All results below come from a machine-learned surrogate that estimates what the named method would give; none is a calculation or measurement. Some random noise has been added.

We report the ML-r2SCAN segregation energy (negative when the best interface site is more stable than a site inside the semiconductor) for B occupying one Si site at the plane of contact between YPt2 and Si(110) (remark: an idealized interface) as -0.8 eV.
Estimated binding energy (neutral pair relative to its separate neutral parts, positive if bound) for interstitial Zn as a nearest neighbour of substitutional Nb on the Si site in Si (Fd-3m) (ML-HSE06): 3.04 eV.
The ML-r2SCAN functional places the best-site segregation energy for the Sr5Ge3 (relaxed from COD 8101451)/Si(110) heterointerface hosting a single Ru interstitial (remark: an idealized interface) at about -3.08 eV.
[ML-r2SCAN+rVV10] The impurity-modified work of separation for the RuAl(110)/NiGe(011) (MnP structure) stack with N at a coverage of 1/3 ML between the layers (remark: this method has passed no lab check, and failed one on pairs that react) is 1.92 J/m².
For a defect pair in SiGe with one Sn atom in place of a host Ge atom next to an interstitial N atom (remark: all defects neutral), ML-HSE06 gives the defect-defect binding energy as 0.3 eV.
Here the sequential binding energy (energy with which the preformed neutral cluster holds one further neutral interstitial) for interstitial C added to a complex of one vacancy and one Bi on adjoining lattice sites in Si is given by ML-HSE06 as 4.8 eV.
We consider the Co-on-Ge substitution directly beside Fe substituting for Ge in SiGe (remark: all defects neutral), for which the ML-HSE06 pairwise binding energy is about 0.3 eV.
Based on ML-r2SCAN, the best-site segregation energy (interface minus semiconductor interior) for one C atom in an interstitial position at the boundary between Si(111) and a film of Cd (remark: an idealized interface) is estimated at about -0.7 eV.
The interface segregation energy (referenced to the dopant inside the semiconductor, negative if the best interface site attracts it) that ML-r2SCAN assigns to Te occupying one Si site where ZrSi meets Si(110) (remark: an idealized interface) is -1.7 eV.
